Learned estimates of DFT results for real and hypothetical materials.

Crystal	Symmetry	System	Method	Remark	Result
CdSb₂Si	I4̄2d, no. 122	Si monovacancy, in the growth that favours it most	ML-r2SCAN with HSE06 band edges	further charges may be stable	E_form (EF at midgap) 1.30 eV
Ho5NiAg3	P63/mcm	-	ML-GGA-PBEsol	4f levels left out	estimated electronic band gap 0.00 eV
F₃Y	P6₃/m, no. 176	Zr atom occupying an Y lattice site	ML-r2SCAN with HSE06 band edges	further charges may be stable	donor level (0/+1) above Ev 7.74 eV
Li₇O₂₄Sb₁₂	P1̄, no. 2	-	ML-HSE	-	estimated electronic band gap 1.05 eV
NdInO3	P63cm	neutral Nd vacancy, Nd-rich	ML-r²SCAN	-	ΔEf 14.19 eV
film of Cu(001) on PbF₂(110)	-	-	ML-r2SCAN+rVV10 with HSE06 band edges	-	electron Schottky barrier 2.27 eV
film of Al(111) on PbWO₄(101)	-	-	ML-r2SCAN+rVV10 with HSE06 band edges	-	electron Schottky barrier 1.34 eV
amorphous Ta72Ti22Si6 oxide	-	-	ML-r²SCAN	a learned potential made the glass	zero-frequency dielectric constant 19.1